{"formula": "calcium selenate (CaSeO4)", "sg": "P21/c", "xc": "ML-r²SCAN", "bulk modulus [GPa]": 67}
{"formula": "Eu3HfTi9PdO28", "sg": "Immm", "xc": "ML-r²SCAN", "bulk modulus [GPa]": 202}